Estimates, from a fitted model

# ML-estimated band gap [eV]
Li2TiTe0.3W0.7O6 (space group No. 34): 3.44
TbTl2Ag2PS6: 2.16
ScSAlO2: 3.89
Yb1.6Lu0.4O3: 4.72
PbTe0.45Se0.35S0.192O0.008: 0.34
F1.98Cl0.02: 5.28
RbSc(SO3)2: 5.47
RbSm2Ag3S5: 2.20
Rb2HgPdCl6: 2.13
Ba2BiAg5S6: 1.58
TeBr4: 2.41
Si1.01Cr0.001In0.009Ga0.01Te: 1.02
Sr4Ta2O9: 4.77
B0.85In0.15HO2: 5.05
Ba4NiSe6: 0.91
diphosphorus trisulfide: 3.11